These calculated values have been blurred a little, so none is exact

* monoclinic ZrO2, Ga-for-Zr substitution complexed with a Hf-for-Zr substitution: approximate HSE06 hybrid DFT binding energy (EF = Ev + Eg/2, positive = bound) 0.04 eV
* ferroelectric orthorhombic HfO2, F-for-O substitution complexed with a Mg-for-Hf substitution: approximate HSE06 hybrid DFT binding energy (F_O[+1] + Mg_Hf[−2] → (F_O-Mg_Hf)[−1], positive = bound) 1 eV
* BeO [P63mc], Cl migration by the vacancy mechanism, wurtzite, on O's site, paired with a vacancy of O, charge +1: approximate r2SCAN meta-GGA (remark: At the highest saddle the closed shell isn't the lowest electronic state) barrier to migration along the (0 0 1) plane 5.1 eV
* w-AlN, C-for-N substitution: approximate HSE06 hybrid DFT (0/−1) charge transition level above the VBM 1.39 eV
* beta-Ga2O3, In-for-Ga substitution complexed with a Ga monovacancy: approximate HSE06 hybrid DFT (remark: In_Ga–v_Ga can rearrange into a lower defect) (0/−1) charge transition level above the VBM 1.67 eV
* GaP [F-43m], Zr migration by the interstitial mechanism, zinc-blende, charge 0, unpaired electrons: 2: approximate HSE06 hybrid DFT barrier to long-range migration in three dimensions 2.32 eV
* wurtzite ZnO, Cl-for-O substitution complexed with a Mg-for-Zn substitution: approximate HSE06 hybrid DFT binding energy (neutral defects, positive = bound) 0.08 eV
* rutile SnO2 [No. 136], migration of the Ta_Sn–V_Sn pair, triply negative: approximate HSE06 hybrid DFT migration energy barrier along the [0 0 1] direction 3.45 eV
* Si2N2O [Cmc21], C on N's site next to a vacancy of O: approximate HSE06 hybrid DFT (0/−1) charge transition level below the CBM 4.19 eV
* low quartz (SiO2), C-for-O substitution complexed with Li at an interstitial site: approximate HSE06 hybrid DFT binding energy (C_O[−2] + Li_i[+1] → (C_O-Li_i)[−1], positive = bound) 2.63 eV
* zinc-blende InP [No. 216], migration of the Ga interstitial, singly positive: approximate HSE06 hybrid DFT barrier to long-range migration in three dimensions 1.22 eV
* tetragonal SnO [No. 129], migration of the C interstitial, doubly negative: approximate r2SCAN meta-GGA (remark: In r2SCAN a form with the displaced host atom further from the guest, or the host further rearranged, lies up to 0.8 eV below the lowest compact form) barrier to migration along the (0 0 1) plane 1.58 eV
* h-BN [No. 194], B monovacancy complexed with a N monovacancy: approximate HSE06 hybrid DFT (0/−1) charge transition level below the CBM 3.55 eV
* diamond cubic Si [No. 227], substitutional As complexed with F at an interstitial site: approximate HSE06 hybrid DFT binding energy (As_Si[+1] + F_i[+1] → (As_Si-F_i)[+2], positive = bound) 0.12 eV
* ordered crystalline InGaZnO4 [No. 10], migration of the Pt interstitial, doubly positive: approximate r2SCAN meta-GGA migration energy barrier along the [0 1 0] direction 2.35 eV
* 4H-SiC, N-for-C substitution complexed with Si on the C site: approximate HSE06 hybrid DFT binding energy (neutral defects, positive = bound) -0.06 eV
* 2H-WSe2, Cl-for-Se substitution complexed with H at an interstitial site: approximate HSE06 hybrid DFT binding energy (Cl_Se[+1] + H_i[0] → (Cl_Se-H_i)[+1], positive = bound) -0.13 eV
* rhombohedral LaAlO3 [No. 167], N-for-O substitution complexed with a Sr-for-La substitution: approximate HSE06 hybrid DFT (remark: the host may rearrange around N_O–Sr_La(+1)) (+1/−1) charge transition level above the VBM 0.97 eV
* garnet Y3Al5O12 [No. 230], migration of the Sn interstitial, doubly positive: approximate HSE06 hybrid DFT barrier to long-range migration in three dimensions 0.36 eV
* hexagonal La2O3 [No. 164], Si-for-La substitution complexed with an Y-for-La substitution: approximate HSE06 hybrid DFT binding energy (Si_La[+1] + Y_La[0] → (Si_La-Y_La)[+1], positive = bound) 0.2 eV
* zinc-blende GaSb [No. 216], Si-for-Sb substitution complexed with a Zn-for-Ga substitution: approximate HSE06 hybrid DFT binding energy (EF = Ev + Eg/2, positive = bound) 0.07 eV
* wurtzite GaN, F-for-N substitution complexed with a P-for-N substitution: approximate HSE06 hybrid DFT binding energy (neutral defects, positive = bound) 1.4 eV
* Ge-I, substitutional C complexed with substitutional N: approximate HSE06 hybrid DFT binding energy (neutral defects, positive = bound) 0.48 eV
* BAs [F-43m], Ag migration by the interstitial mechanism, zinc-blende, charge +1: approximate HSE06 hybrid DFT barrier to long-range migration in three dimensions 1.68 eV
* β-Si3N4, Mg-for-Si substitution complexed with a Mg-for-Si substitution: approximate HSE06 hybrid DFT (remark: the host may rearrange around Mg_Si–Mg_Si(-1)) binding energy (Mg_Si[−1] + Mg_Si[0] → (Mg_Si-Mg_Si)[−1], positive = bound) 0.87 eV
* ordered Hf0.5Zr0.5O2 [No. 7], Si-for-Hf substitution complexed with the O self-interstitial, atomically ordered alloy: approximate HSE06 hybrid DFT (remark: the host may rearrange around O_i(+2)) binding energy (Fermi level at the host's own trapped hole's level, positive = bound) 1.24 eV
* orthorhombic YF3 [No. 62], migration of the Ga interstitial, singly positive: approximate HSE06 hybrid DFT migration energy barrier along the [0 1 0] direction 0.83 eV
* hafnon (HfSiO4), N-for-O substitution complexed with a P-for-Si substitution: approximate HSE06 hybrid DFT (remark: N_O–P_Si(+6) may not be converged; the host may rearrange around N_O–P_Si(+6); N_O(+5) may not be converged; the host may rearrange around N_O(+5)) binding energy (N_O[+5] + P_Si[+1] → (N_O-P_Si)[+6], positive = bound) -1.64 eV
* rock-salt TiC [No. 225], migration of the B interstitial: approximate r2SCAN meta-GGA barrier to long-range migration in three dimensions 1.16 eV
* cubic Y2O3 [No. 206], F-for-O substitution complexed with a Hf-for-Y substitution: approximate HSE06 hybrid DFT binding energy (F_O[−1] + Hf_Y[0] → (F_O-Hf_Y)[−1], positive = bound) 0.12 eV
* cuprite Cu2O, Cl-for-O substitution complexed with a Cu monovacancy: approximate HSE06 hybrid DFT (remark: the host may rearrange around v_Cu(0)) binding energy (p-type limit, EF = Ev, positive = bound) 1.87 eV
* tetragonal SrTiO3 [No. 140], migration of the Ag interstitial, doubly positive, unpaired electrons: 1: approximate r2SCAN meta-GGA barrier to long-range migration in three dimensions 2.05 eV